Properties predicted by machine learning for materials that may not exist (not first-principles results).

## zirconia(100) (polar orthorhombic hafnia type)–tungsten(110) interface
ML-r²SCAN+rVV10 results
remark: this method failed a lab check
work of separation: 2.25 J/m²